Surrogate-model predictions

Crystal  Method  Remark  Result
Al3Sc(111)/LaScO3(100) interface  ML-predicted r²SCAN+rVV10  this method failed a lab check: a work of adhesion's change between two substrates  interface separation energy 1.3 J m-2
ZrSi2(010) deposited on CaZnF4(101)  ML-predicted r²SCAN+rVV10  this method failed a lab check: work of separation  work of separation per unit area 1.8 J m-2
RbI(110) deposited on TlCl(110)  ML-predicted r²SCAN+rVV10  -  work of separation per unit area 0.3 J m-2
Rh2P(100) deposited on Ru(0001)  ML-predicted r²SCAN+rVV10  -  work of separation per unit area 4.9 J m-2
Sr(111)/B-terminated VB2(0001) interface  ML-predicted r²SCAN+rVV10  this method has passed no lab check, and failed one on pairs that react  interface separation energy 2.9 J m-2
I4/mcm TiSb2(110) on P-6m2 WC(10-11)  ML-predicted r²SCAN+rVV10  -  work of separation per unit area 3.1 J m-2
TiAl(110) deposited on hexagonal YSi2(11-20)  ML-predicted r²SCAN+rVV10  -  work of separation per unit area 2.4 J m-2
Os(0001)/Pd2Si(10−11) interface  ML-predicted r²SCAN+rVV10  this method has passed no lab check, and failed one on pairs that react  interface separation energy 3.6 J m-2
ScS(100) deposited on YCu5(0001)  ML-predicted r²SCAN+rVV10  -  work of separation per unit area 1.5 J m-2
Hf3Ge2(110) deposited on SrZnO2(100)  ML-predicted r²SCAN+rVV10  this method failed a lab check: work of separation  work of separation per unit area 2.3 J m-2
WSi2(110) deposited on HoHg(111)  ML-predicted r²SCAN+rVV10  -  work of separation per unit area 2.8 J m-2
Cr3C2(001) deposited on BaZrO3(110)  ML-predicted r²SCAN+rVV10  this method failed a lab check: work of separation  work of separation per unit area 1.8 J m-2
PtSi(011) deposited on AlTi4N3(0001)  ML-predicted r²SCAN+rVV10  -  work of separation per unit area 4.1 J m-2
Pm-3m YPt3(100) on Pm-3m ZrRh3(100)  ML-predicted r²SCAN+rVV10  -  work of separation per unit area 5.7 J m-2
Be(0001)/LaGaO3(100) interface  ML-predicted r²SCAN+rVV10  this method failed a lab check: a work of adhesion's change between two substrates  interface separation energy 1.4 J m-2
V(110) deposited on Na2S(110)  ML-predicted r²SCAN+rVV10  this method failed a lab check: work of separation  work of separation per unit area 1.3 J m-2
Pm-3m CsAu(110) on F-43m AlSb(110)  ML-predicted r²SCAN+rVV10  -  work of separation per unit area 0.7 J m-2
Ti2GaN(0001) deposited on hexagonal CdS(0001)B  ML-predicted r²SCAN+rVV10  this method failed a lab check: work of separation  work of separation per unit area 3.8 J m-2
Pt2Si(101) deposited on SnO2(110)  ML-predicted r²SCAN+rVV10  this method failed a lab check: work of separation  work of separation per unit area 1.5 J m-2
P-6m2 ZrTe(10-10) on Fm-3m Pd(111)  ML-predicted r²SCAN+rVV10  -  work of separation per unit area 2 J m-2
TiTc(110) deposited on NbAu2(10-10)  ML-predicted r²SCAN+rVV10  -  work of separation per unit area 4.7 J m-2
LaCuO3(01-12) deposited on La2BiO2(101)  ML-predicted r²SCAN+rVV10  -  work of separation per unit area 3.5 J m-2
Sc3InN(100) deposited on MnPS3(001)  ML-predicted r²SCAN+rVV10  this method failed a lab check: work of separation  work of separation per unit area 2.2 J m-2
ZrMo2(111) deposited on CaTe(100)  ML-predicted r²SCAN+rVV10  this method failed a lab check: work of separation  work of separation per unit area 1.5 J m-2
ScS(100) deposited on Mn2Au(001)  ML-predicted r²SCAN+rVV10  -  work of separation per unit area 1.6 J m-2
TiB(101) deposited on Nb3B4(001)  ML-predicted r²SCAN+rVV10  -  work of separation per unit area 4 J m-2
Ta2Se(001) deposited on TaRu(110)  ML-predicted r²SCAN+rVV10  -  work of separation per unit area 1.5 J m-2
CsHgF3(110) deposited on Rb2Se(110)  ML-predicted r²SCAN+rVV10  -  work of separation per unit area 0.8 J m-2
Im-3m Mo(111) on P63/mmc InGaO3(0001)  ML-predicted r²SCAN+rVV10  this method failed a lab check: work of separation  work of separation per unit area 2.4 J m-2
ZrC(100) deposited on PtSe2(0001)  ML-predicted r²SCAN+rVV10  -  work of separation per unit area 0.9 J m-2
TiAl(101)/Ta-terminated TaB2(0001) interface  ML-predicted r²SCAN+rVV10  this method has passed no lab check, and failed one on pairs that react  interface separation energy 4.6 J m-2
FeAl6(001) deposited on Bi2O2S(110)  ML-predicted r²SCAN+rVV10  this method failed a lab check: work of separation  work of separation per unit area 1.9 J m-2